| compound | method | remark | mass density (ρ) [g/cc] |
|---|---|---|---|
| amorphous Fe69B21Si10 | ML-r2SCAN | a learned potential made the glass | 6.96 |
| glassy GeSbTe (atomic ratio Ge:Sb:Te = 15:22:63) | ML-r2SCAN+rVV10 | a learned potential made the glass | 5.72 |
| amorphous Sb26Al22Ge18Se34 | ML-r2SCAN+rVV10 | a learned potential made the glass | 4.77 |
| glassy AgGeTe (atomic ratio Ag:Ge:Te = 17:4:79) | ML-r2SCAN+rVV10 | a learned potential made the glass | 6.37 |
| amorphous Si49Al26B18Ni7 oxide | ML-r2SCAN+rVV10 | a learned potential made the glass | 2.40 |
| amorphous B44Si36Hf20 oxide | ML-r2SCAN+rVV10 | a learned potential made the glass | 3.44 |
| amorphous Nb67Ni24B9 | ML-r2SCAN | a learned potential made the glass | 8.28 |
| amorphous Zr72C19Hf9 oxynitride with 50% N | ML-r2SCAN+rVV10 | a learned potential made the glass | 5.84 |
| glassy WSbS (atomic ratio W:Sb:S = 41:7:52) | ML-r2SCAN+rVV10 | a learned potential made the glass | 8.93 |
| amorphous Ca7S39Se54 | ML-r2SCAN+rVV10 | a learned potential made the glass | 3.33 |
| glassy La–Hf–Ti–O (21.8 at.% La, 9.6 at.% Hf, 5.5 at.% Ti and 63 at.% O) | ML-r2SCAN+rVV10 | a learned potential made the glass | 6.74 |
| glassy In–Si–Sn–Hf–O (14.3 at.% In, 7.1 at.% Si, 7.1 at.% Sn, 7.1 at.% Hf and 64.3 at.% O) | ML-r2SCAN+rVV10 | a learned potential made the glass | 6.45 |
| glassy Y–Zr–O (21.4 at.% Y, 15.5 at.% Zr and 63.1 at.% O) | ML-r2SCAN+rVV10 | a learned potential made the glass | 5.29 |
| glassy Al–In–O (22.8 at.% Al, 17.2 at.% In and 60 at.% O) | ML-r2SCAN+rVV10 | a learned potential made the glass | 4.91 |
| glassy Ga–Hf–Mg–O (22.6 at.% Ga, 11.9 at.% Hf, 3.8 at.% Mg and 61.6 at.% O) | ML-r2SCAN+rVV10 | a learned potential made the glass | 6.54 |
| glassy Ti–Ta–Zr–La–O (12.1 at.% Ti, 9.1 at.% Ta, 6.8 at.% Zr, 4.6 at.% La and 67.4 at.% O) | ML-r2SCAN+rVV10 | a learned potential made the glass | 5.93 |